# Machine-learning estimates for known or invented materials (not first-principles results)

When C3H5BrTa2O in P21/c is calculated with ML-r²SCAN with spin–orbit coupling, the spin splitting of the conduction band is 0 meV.
When Ba2Pd3B10 in P6/mmm is calculated with ML-r2SCAN meta-GGA, the wavelength of the reflectance dip is 490 nm.